According to ML-r2SCAN, a (001)-oriented surface of V4Na2N (space group I41/amd, No. 141) has a surface energy per unit area of 0.28 J/m^2.
At the ML-r2SCAN level, SrCa4Mg2Ti2In2Pd4 (space group P4/mbm, No. 127) shows a predicted Eg of 0.00 eV.
At the ML-HSE06+SOC level, In0.25Ga0.75As0.4375P0.5625/In0.0625Al0.75Ga0.1875As0.3125P0.6875 on GaAs(001) (remark: this method failed a lab check) shows a valence-band edge of In0.25Ga0.75As0.4375P0.5625 above that of In0.0625Al0.75Ga0.1875As0.3125P0.6875 of 0.42 eV.
According to ML-r²SCAN+rVV10, the orthorhombic TaNi3(001)/hexagonal K3Sb(0001) interface (remark: this method failed a lab check) has an interfacial work of separation of 1.05 J/m^2.
According to ML-HSE06+SOC, the junction between InxGa1−xAs (x = 0.125) and AlAs on a (001) InP substrate (remark: this method failed a lab check) has a conduction-band edge of AlAs above that of In0.125Ga0.875As of 0.48 eV.
At the ML-r2SCAN level, FeCo2Si/InGaAs2(001) shows an interfacial energy of 2.08 J/m^2.
At the ML-r²SCAN+rVV10 level, monolayer GaTe on W(110) shows an ideal work of separation (unrelaxed) of 1.35 J/m^2.
At the ML-r2SCAN level, a-Co–B (91 at.% Co and 9 at.% B) (remark: a learned potential made the glass) shows a gravimetric density of 8.68 g/cm^3.
According to ML-r2SCAN, melt-quenched amorphous Si-Ta-Mg-O-N (cation ratio Si:Ta:Mg = 71:18:11, N/(N+O) = 0.23) (remark: a learned potential made the glass) has an energy of formation (E_form) of -2.41 eV per atom.
At the ML-HSE06 level, melt-quenched amorphous Ga–Sb–Se (10 at.% Ga, 22 at.% Sb and 68 at.% Se) (remark: a learned potential made the glass) shows a predicted band gap (tail states excluded) of 1.56 eV.
At the ML-r²SCAN with HSE06 band edges level, Se vacancy in FeBSe3 (space group Pmn21) (in the growth that favours it most) (remark: further charges may be stable) shows an energy of defect formation with the Fermi level at the gap centre of 2.16 eV.
At the ML-HSE06, on the structure from r²SCAN+U level, SrTiV2O8 (space group C2/m, No. 12) shows a high-frequency dielectric constant of 3.86.
At the ML-r²SCAN with HSE06's shift level, melt-quenched amorphous Hf-Lu-La-O-N (cation ratio Hf:Lu:La = 81:15:4, N/(N+O) = 0.46) (remark: a learned potential made the glass; this method failed a lab check) shows a predicted Tauc optical gap of 3.30 eV.
At the ML-r2SCAN level, Ba11Y9Mn3Zn3Si10 (space group P-62m, No. 189) shows an E_f of -0.44 eV per atom.
At the ML-r2SCAN level, Sr3Sb2O6 (space group P-1, No. 2) (remark: without LO-TO splitting) shows a top zone-centre optical mode of 721 cm^-1.
According to ML-r²SCAN+rVV10, amorphous Zr44Ti26Y18P12 oxide (remark: a learned potential made the glass) has a gravimetric density of 4.68 g/cm^3.
According to ML-r²SCAN+rVV10 with HSE06 band edges, the hexagonal Ti2GaN(0001)/orthorhombic GdGaO3(110) interface (remark: this method failed a lab check; 4f levels left out) has a Schottky barrier height for electrons of 2.07 eV.
At the ML-r²SCAN, quasi-harmonic to first order level, MnBaO3 (space group Imma, No. 74) shows a mean linear thermal expansion coefficient at 300 K from r2SCAN of 11.1 ppm/K.
According to ML-r²SCAN+rVV10, the trigonal ThCu2P2(0001)/cubic Li(110) interface (remark: this method failed a lab check) has an interfacial work of separation of 1.63 J/m^2.
At the ML-r²SCAN+rVV10 level, amorphous Al64Ta25Y11 oxide (remark: a learned potential made the glass) shows a formation energy relative to the pure elements of -3.24 eV per atom.
At the ML-r2SCAN level, the interchange of one La atom and one Ag atom in La5Ir2Ag (space group I4/mcm, No. 140) (charge: 0) shows a formation energy of a close antisite pair of 1.42 eV.
According to ML-r2SCAN, amorphous ZrO2 with a crystalline ReZr metal gate (remark: a learned potential made the glass) has a work of separation W_sep without relaxation of 4.46 J/m^2.
According to ML-HSE06, Sr2ZnTe2F2 (space group P-4m2, No. 115) has a predicted Eg of 2.57 eV.
At the ML-HSE06 level, a N dopant on a Sb site (NSb) in ordered AlSb0.25As0.75 (space group P-43m, No. 215) (remark: further charges may be stable) shows an acceptor ionization energy (0/−1) of 1.52 eV.
According to ML-r2SCAN, a (100)-oriented surface of Ca8Te3Se2S3 (space group P-1, No. 2) has a surface energy per unit area of 0.40 J/m^2.
According to an ML model of a dielectric-dependent hybrid+SOC, the junction between LaGaxSc1−xO3 (x = 0.75) and PbZrxGe1−xO3 (x = 0.25) on a (001) SrTiO3 substrate (remark: this method failed a lab check) has a valence-band edge of LaGa0.75Sc0.25O3 above that of PbZr0.25Ge0.75O3 of -0.93 eV.
At the ML-r²SCAN+rVV10 level, KNa2Li3Tl3Cl9 (space group Pca21, No. 29) shows a me* of 0.85 m_0.
At the ML-r2SCAN level, a (01-14)-oriented surface of Al23Si2As12P11 (space group P3m1, No. 156) shows a surface energy per unit area of 0.95 J/m^2.
At the ML-HSE06 level, melt-quenched amorphous Sr-Si-La-O-N (cation ratio Sr:Si:La = 53:30:17, N/(N+O) = 0.4) (remark: a learned potential made the glass) shows a predicted electronic band gap taking tail states into account of 2.96 eV.
According to ML-r2SCAN, the (112) surface of KNbF6 (space group P42/mcm) (from the bulk band edges) has a VBM depth below vacuum of 10.21 eV.
At the ML-r²SCAN and r²SCAN+rVV10 level, K2CeSe3 (space group C2/m, No. 12) shows an εs of 12.3.
According to ML-r²SCAN, averaged at 300 K, over all directions, Sr(OH)F (space group Pnma) has a mean hole effective mass mh* of 4.7 m_0.